BaCeS₂F (P2₁/m) (at 300 K) was studied in ML-DFT (r2SCAN), where its κL along c equals 1.53 W/(m K).
Within ML-r2SCAN+rVV10, Li6BaBr8 (R-3) is found to have an estimated smallest direct gap of 5.35 eV.
Within ML-DFT (r2SCAN), Ba₂PrScO₅ (P1) is found to have a Debye temperature from the mean lattice vibrational frequency of 487 K.
Within ML-DFT (r2SCAN), Nb₄HfN₂ (Cmcm) is found to have a Young modulus of 276 GPa.
Within ML-DFT (r2SCAN), Li2IrN (R3m) is found to have a reflectance at the dip minimum of 45.7 %.
Within ML-DFT (r2SCAN), ScZn6Co2RhO12 (P21/m) is found to have a Debye temperature from the mean lattice vibrational frequency of 666 K.
La₂ZnTiO₆ (R3̄) was studied in ML-r2SCAN shifted to the HSE06 gap, where its birefringence at a wavelength of 589 nm equals 0.066.
Within ML-r2SCAN+U, CsZrCr₅Fe₃O₂₀ (P3̄m1) is found to have a Debye temp. of 380 K.
AgPa(GeO₃)₂ (R3̄) was studied in ML-r2SCAN+U shifted to the HSE06 gap, where its index of refraction along c at a wavelength of 589 nm equals 1.97.
Within ML-DFT (r2SCAN), Mg2N2F (C2/c) is found to have a vibrational free energy F_vib at T = 1000 K of -173 meV/atom.
Within ML-DFT (r2SCAN), Cu3Zn2As (Cm) is found to have a longitudinal wave speed cL of 4.30 km s⁻¹.
Cs₈MoAs₇P₇O₄ (C2) was studied in ML-r2SCAN+rVV10, where its estimated SOC-corrected band gap equals 0.99 eV.
Within ML-r2SCAN+U, TbCoO3 (Pnma) (at 300 K) is found to have a lattice thermal conductivity κL of 10.6 W/(m K).
Within ML-DFT (r2SCAN), LiK3Mo2O8 (P1) is found to have an electron effective mass along [001] of 7.3 m0.
Within ML-r2SCAN+rVV10, Zr4Te3 (I-43d) is found to have a universal anisotropy index (5G_V/GR + KV/KR − 6) of 0.34.
Within ML-DFT (r2SCAN), Hf₆Ga₂N (Fm3̄m) is found to have an imaginary part of the interband dielectric function at 3 eV of 15.3.
C₆H₂Ag₂Ru₂S₄ (P4₃) was studied in ML-r2SCAN+rVV10, where its elastic constant C12 equals 39 GPa.
LiLaMo3O8 (P3m1) was studied in ML-r2SCAN+U shifted to the HSE06 gap, where its no(589 nm) equals 2.69.
BaTa3MnAg2Ru3 (P4/mmm) was studied in ML-DFT (r2SCAN), where its daylight transmittance of a 10 nm film equals 20.2 %.
Within ML-DFT (r2SCAN), V₂Ru₂Ge (I4/mmm) is found to have an absorption cross section per particle volume (C_abs/V) for a small sphere immersed in water, 700 to 1350 nm of 3.16 μm²/μm³.
Within ML-DFT (r2SCAN), RhPd₃B₂ (P3̄1m) is found to have a calculated density of 9.9 g cm⁻³.
Within ML-DFT (r2SCAN), Th₁₂Mn₇Cr₂Ge₂B₃ (Pnc2) is found to have a modulus of the electron spin polarization P(EF) of 0.8 %.
Within ML-DFT (r2SCAN), YSi₁₆Ge₇N₃₁ (Fd3̄m) is found to have an energy difference between the first and second conduction bands of 0.05 eV.
Within ML-DFT (r2SCAN), Nb2CrB6 (C2/m) is found to have a universal anisotropy index (5G_V/GR + KV/KR − 6) of 0.154.
Ni₈GaS₂ (Immm) was studied in ML-DFT (r2SCAN), where its cell volume per atom equals 11.4 Å3/atom.
Within ML-DFT (r2SCAN), Ca₂ScPt₄Si₃ (P4̄m2) is found to have a minimum unscreened plasma energy over polarizations of 2.77 eV.
Ni₂SiSe₈O₂₈ (P2₁/c) was studied in ML-DFT (r2SCAN), where its calculated density equals 3.96 g cm⁻³.
Nb₂Rh₉Ge (P4/mmm) was studied in ML-DFT (r2SCAN), where its imaginary part of the interband dielectric function at 1.25 eV equals 46.1.
InGa₈Ge₂Bi₆Pd (P6̄2m) was studied in ML-DFT (r2SCAN), where its absorption cross section per particle volume (C_abs/V) for a small sphere immersed in water, 700 to 1350 nm equals 2.39 μm²/μm³.
Ni₃Cu₂ (R3̄m) was studied in ML-DFT (r2SCAN), where its width of the hyperbolic region equals 0.000 eV.
Within ML-r2SCAN+rVV10 shifted to the HSE06 gap, Mn₇Ga₈FeCl₈ (P1̄) is found to have a direct optical absorption coefficient α at λ = 589 nm of 16.5 per μm.
Within ML-DFT (r2SCAN), Nb₈B₈O₃₁S (Cm) is found to have a Fröhlich α (holes) of 4.1.